4H-SiC–a-ZrO1.29N0.14 interface by ML-r2SCAN with hybrid band edges (remark: a learned potential made the glass; this method failed a lab check) → conduction band offset (Zr1O1.29N0.14 relative to 4H-SiC) -0.1 eV
4H-SiC–a-GaSmO3 interface by ML-r2SCAN with hybrid band edges (remark: a learned potential made the glass; this method failed a lab check; 4f levels left out) → conduction band offset (GaSmO3 relative to 4H-SiC) -0.2 eV
amorphous P0.6Zr0.4O2.3 on GaN by ML-r2SCAN with hybrid band edges (remark: a learned potential made the glass; this method failed a lab check) → conduction band offset (P0.6Zr0.4O2.3 relative to GaN) 3.2 eV
InAlAs2–a-Ti0.7Hf0.3O1.71N0.19 interface by ML-r2SCAN with hybrid band edges (remark: a learned potential made the glass; this method failed a lab check) → conduction band offset (Ti0.7Hf0.3O1.71N0.19 relative to InAlAs2) 0.5 eV
4H-SiC–a-Zn0.5Y0.5O1.07N0.12 interface by ML-r2SCAN with hybrid band edges (remark: a learned potential made the glass; this method failed a lab check) → conduction band offset (Zn0.5Y0.5O1.07N0.12 relative to 4H-SiC) -0.9 eV
amorphous La0.6Zr0.4O1.09N0.27 on 4H-SiC by ML-r2SCAN with hybrid band edges (remark: a learned potential made the glass; this method failed a lab check) → conduction band offset (La0.6Zr0.4O1.09N0.27 relative to 4H-SiC) 0.0 eV
GaP–a-Al0.8Ta0.2O1.03N0.44 interface by ML-r2SCAN with hybrid band edges (remark: a learned potential made the glass; this method failed a lab check) → conduction band offset (Al0.8Ta0.2O1.03N0.44 relative to GaP) 1.1 eV
amorphous Ga0.6Mg0.4O1.3 on 4H-SiC by ML-r2SCAN with hybrid band edges (remark: a learned potential made the glass; this method failed a lab check) → conduction band offset (Ga0.6Mg0.4O1.3 relative to 4H-SiC) -0.7 eV
SiGe3–a-La0.8Sc0.2O1.5 interface by ML-r2SCAN with hybrid band edges (remark: a learned potential made the glass; this method failed a lab check) → conduction band offset (La0.8Sc0.2O1.5 relative to SiGe3) 2.5 eV
monolayer WSe2–a-LaO0.91N0.39 interface by ML-r2SCAN with hybrid band edges (remark: a learned potential made the glass; this method failed a lab check) → conduction band offset (La1O0.91N0.39 relative to WSe2) 1.9 eV
GaN–a-Sn0.9Zr0.1B2 interface by ML-r2SCAN with hybrid band edges (remark: a learned potential made the glass; this method failed a lab check) → conduction band offset (Sn0.9Zr0.1B2 relative to GaN) 0.5 eV
Si–a-Pr0.6Tb0.4O1.5 interface by ML-r2SCAN with hybrid band edges (remark: a learned potential made the glass; this method failed a lab check; 4f levels left out) → conduction band offset (Pr0.6Tb0.4O1.5 relative to Si) 1.6 eV
monolayer MoTe2–a-Ge0.6Zr0.4O2 interface by ML-r2SCAN with hybrid band edges (remark: a learned potential made the glass; this method failed a lab check) → conduction band offset (Ge0.6Zr0.4O2 relative to MoTe2) 0.7 eV
GaN–a-LuO0.91N0.39 interface by ML-r2SCAN with hybrid band edges (remark: a learned potential made the glass; this method failed a lab check) → conduction band offset (Lu1O0.91N0.39 relative to GaN) 0.8 eV
InP–a-TiO2 interface by ML-r2SCAN with hybrid band edges (remark: a learned potential made the glass; this method failed a lab check) → conduction band offset (TiO2 relative to InP) 1.2 eV
amorphous Al0.5B0.5O0.33N0.78 on monolayer WS2 by ML-r2SCAN with hybrid band edges (remark: a learned potential made the glass; this method failed a lab check) → conduction band offset (Al0.5B0.5O0.33N0.78 relative to WS2) 1.8 eV
SiGe3–a-B0.5Ho0.5O1.29N0.14 interface by ML-r2SCAN with hybrid band edges (remark: a learned potential made the glass; this method failed a lab check; 4f levels left out) → conduction band offset (B0.5Ho0.5O1.29N0.14 relative to SiGe3) 2.9 eV
amorphous BPO4 on 4H-SiC by ML-r2SCAN with hybrid band edges (remark: a learned potential made the glass; this method failed a lab check) → conduction band offset (BPO4 relative to 4H-SiC) 4.5 eV
amorphous Sr0.7Ge0.3O1.3 on monolayer WS2 by ML-r2SCAN with hybrid band edges (remark: a learned potential made the glass; this method failed a lab check) → conduction band offset (Sr0.7Ge0.3O1.3 relative to WS2) 2.8 eV
monolayer WSe2–a-Si0.9Ca0.1O1.16N0.5 interface by ML-r2SCAN with hybrid band edges (remark: a learned potential made the glass; this method failed a lab check) → conduction band offset (Si0.9Ca0.1O1.16N0.5 relative to WSe2) 1.9 eV
amorphous Al2Ca2O5 on Si by ML-r2SCAN with hybrid band edges (remark: a learned potential made the glass; this method failed a lab check) → conduction band offset (Al2Ca2O5 relative to Si) 1.7 eV
4H-SiC–a-Al0.5Er0.5Se1.09N0.27 interface by ML-r2SCAN with hybrid band edges (remark: a learned potential made the glass; this method failed a lab check; 4f levels left out) → conduction band offset (Al0.5Er0.5Se1.09N0.27 relative to 4H-SiC) 0.4 eV
amorphous Al0.7Si0.3O1.2N0.3 on InAs by ML-r2SCAN with hybrid band edges (remark: a learned potential made the glass; this method failed a lab check) → conduction band offset (Al0.7Si0.3O1.2N0.3 relative to InAs) 3.8 eV
amorphous Zr0.7Ca0.3O1.7 on GaN by ML-r2SCAN with hybrid band edges (remark: a learned potential made the glass; this method failed a lab check) → conduction band offset (Zr0.7Ca0.3O1.7 relative to GaN) 1.6 eV